ML estimates for materials that may not exist:

When Ti2Fe3AsO9 in P4_122 (calculated at 300 K) is calculated with ML-r2SCAN, the phonon thermal conductivity is 5.0 W/m·K.

We ran ML-r2SCAN on Cs3GaAs2 in Ibam and found that its highest LO frequency of the IR-active modes is 209 cm⁻¹.

We ran ML-r2SCAN on KNaTa2Si4O14 in Pc and found that its elastic stiffness C12 is 36 GPa.

When Sr2AlPtP6 in R-3m is calculated with ML-r2SCAN+U, the electronic DOS g(E_F) is 0.198 per eV per atom.

When In5AuGa2 in Pbam is calculated with ML-r2SCAN, the minimum unscreened plasma energy over polarizations is 6.66 eV.

We ran ML-r2SCAN on LaSb2Cu3 in Cmmm and found that its elastic modulus (E) is 85 GPa.

We ran ML-r2SCAN on V3MoZn2 in P-421m and found that its interband ε_2 at 5 eV is 8.9.

When a Fm-3m Al(111)/R-3m RbLaSe2(10-14) stack is calculated with ML-r2SCAN+rVV10, the shortest distance across the interface is 2.58 Å.